Estimates for ideal, clean interfaces

ML-r²SCAN+rVV10 run on R-3m PtTe(0001) on Fm-3m Co(110) finished: work of separation = 2.1 J/m²
ML-r²SCAN+rVV10 run on film of orthorhombic PtSi(100) on tetragonal CaHI(001) (remark: this method failed a lab check: work of separation) finished: work of separation = 0.3 J/m²
ML-r²SCAN+rVV10 run on film of orthorhombic BaAg2(011) on D022 NbGa3(101) finished: work of separation = 1.7 J/m²
ML-r²SCAN+rVV10 run on I41/amd YSi2(001) on R-3m Ba2NF(10-14) (remark: this method failed a lab check: work of separation) finished: work of separation = 1.6 J/m²
ML-r²SCAN+rVV10 run on film of cubic PtAl(110) on β-Mn-type Mo3Al2C(110) finished: work of separation = 4.2 J/m²
ML-r²SCAN+rVV10 run on film of trigonal MgCl2(0001) on monoclinic PrCuS2(001) finished: work of separation = 0.2 J/m²
ML-r²SCAN+rVV10 run on MoSi2(001) with a La(001) overlayer (remark: this method has passed no lab check, and failed one on pairs that react) finished: work of separation = 3.2 J/m²
ML-r²SCAN+rVV10 run on Pm-3m ThRh3(110) on Fd-3m Y2Ti2O7(110) (remark: this method failed a lab check: work of separation) finished: work of separation = 1.5 J/m²
ML-r²SCAN+rVV10 run on film of α-W(111) on hexagonal SrPd5(10-10) finished: work of separation = 4.9 J/m²
ML-r²SCAN+rVV10 run on film of hexagonal MnSb(10-11) on cubic HfRu(100) finished: work of separation = 3.4 J/m²
ML-r²SCAN+rVV10 run on P-3m1 La2O2S(0001) on F-43m GaAs(111)A finished: work of separation = 1.2 J/m²
ML-r²SCAN+rVV10 run on film of tetragonal W2B(101) on tetragonal CuAlSe2(101) (remark: this method failed a lab check: work of separation) finished: work of separation = 2.4 J/m²
ML-r²SCAN+rVV10 run on film of cubic KBr(100) on monoclinic Ta2O5(110) finished: work of separation = 0.6 J/m²
ML-r²SCAN+rVV10 run on film of cubic Nb3Ge(110) on fcc Pd(111) finished: work of separation = 5.1 J/m²
ML-r²SCAN+rVV10 run on film of rhombohedral CuRhO2(10-11) on chalcopyrite MgGeAs2(001) finished: work of separation = 2.1 J/m²
ML-r²SCAN+rVV10 run on film of cubic LaRh2(110) on fcc Cu(110) finished: work of separation = 3.2 J/m²